Estimates for ideal, clean interfaces

Formula & Method & Remark & Result \\
\hline
rhombohedral Bi(0001)/cubic AgBr(110) & ML-estimated r2SCAN+rVV10 & this method failed a lab check: work of separation & separation work 0.5 J m⁻² \\
Pnma Nb2C(100) on Pnma Mg2SiO4(100) & ML-estimated r2SCAN+rVV10 & this method failed a lab check: work of separation & separation work 2.48 J m⁻² \\
NaTl-type LiGa(110)/tetragonal CdZnTe2(100) [zincblende (110)] & ML-estimated r2SCAN+rVV10 & this method failed a lab check: work of separation & separation work 1.06 J m⁻² \\
rhombohedral B6As(01-12)/trigonal Hf2N2S(0001) & ML-estimated r2SCAN+rVV10 & - & separation work 1.96 J m⁻² \\
orthorhombic CrB(021)/cubic ZrRu(110) & ML-estimated r2SCAN+rVV10 & - & separation work 5.66 J m⁻² \\
Pm-3m TbHg(111) on P63/mmc MoTe2(0001) & ML-estimated r2SCAN+rVV10 & this method failed a lab check: work of separation & separation work 1.28 J m⁻² \\
Fm-3m Al(100) on Pca21 Bi2MoO6(100) & ML-estimated r2SCAN+rVV10 & this method failed a lab check: work of separation & separation work 1.04 J m⁻² \\
Al3Sc(111) on HfN(001) (rock salt structure) & ML-estimated r2SCAN+rVV10 & this method has passed no lab check, and failed one on pairs that react & ideal work of separation (W_sep) 2.09 J m⁻² \\
cubic K2SiF6(111)/hexagonal AlN(11-20) & ML-estimated r2SCAN+rVV10 & - & separation work 0.45 J m⁻² \\
P21/m ZrTe3(001) on Cmcm ZrSi2(021) & ML-estimated r2SCAN+rVV10 & - & separation work 0.64 J m⁻² \\
cubic Ir(100)/orthorhombic Mo2C(010) & ML-estimated r2SCAN+rVV10 & - & separation work 5.62 J m⁻² \\
I41md TaAs(001) on Ibam Ti6Ge5(010) & ML-estimated r2SCAN+rVV10 & - & separation work 2.71 J m⁻² \\
cubic AlP(100)/cubic Ge(100) & ML-estimated r2SCAN+rVV10 & - & separation work 1.78 J m⁻² \\
Pnma PtGe(101) on Fm-3m Co2FeAl(110) & ML-estimated r2SCAN+rVV10 & - & separation work 3.24 J m⁻² \\
cubic TiIr3(111)/cubic HfO2(111) & ML-estimated r2SCAN+rVV10 & this method failed a lab check: work of separation & separation work 1.53 J m⁻² \\
pyrite-type CuS2(110)/rhombohedral NiS(02-21) & ML-estimated r2SCAN+rVV10 & - & separation work 0.98 J m⁻² \\